# Machine-learning estimates

Compound & Method & Remark & Result \\
\hline
SiYAlO$_{x}$N$_{y}$ glass (Si:Y:Al = 46:32:22, O:N = 71:29) & ML-HSE & a learned potential made the glass & estimated energy gap including band tails 4.46 eV \\
AlSiLaO$_{x}$N$_{y}$ glass (Al:Si:La = 39:37:24, O:N = 66:34) & ML-HSE & a learned potential made the glass & estimated energy gap including band tails 4.12 eV \\
amorphous Si81Ti10Al9 oxide & ML-r²SCAN & a learned potential made the glass & estimated energy gap including band tails 3.52 eV \\
amorphous Ge86Ta14 oxide & ML-r²SCAN & a learned potential made the glass & estimated energy gap including band tails 3.88 eV \\
Si$_{0.43}$Sc$_{0.31}$Y$_{0.15}$Al$_{0.11}$O$_{1.715}$ glass & ML-HSE & a learned potential made the glass & estimated energy gap including band tails 5.63 eV \\
amorphous As56Y41Ti3 oxide & ML-HSE & a learned potential made the glass & estimated energy gap including band tails 4.77 eV \\
amorphous As33Ge19Ga9S39 & ML-r2SCAN+D3 & a learned potential made the glass & estimated E$_{g}$ (without band tails) 1.61 eV \\
amorphous Y56Si35Ta9 oxide & ML-HSE & a learned potential made the glass & estimated energy gap including band tails 5.39 eV \\
As$_{0.14}$Sb$_{0.1}$Te$_{0.53}$Se$_{0.23}$ glass & ML-r2SCAN+D3 & a learned potential made the glass & estimated E$_{g}$ (without band tails) 1.01 eV \\
As$_{0.24}$Te$_{0.11}$Se$_{0.65}$ glass & ML-HSE & a learned potential made the glass & estimated E$_{g}$ (without band tails) 1.96 eV \\
SiAlO$_{x}$N$_{y}$ glass (Si:Al = 87:13, O:N = 89:11) & ML-HSE & a learned potential made the glass & estimated energy gap including band tails 5.34 eV \\
SrSiTaO$_{x}$N$_{y}$ glass (Sr:Si:Ta = 44:35:21, O:N = 64:36) & ML-HSE & a learned potential made the glass & estimated energy gap including band tails 3.73 eV \\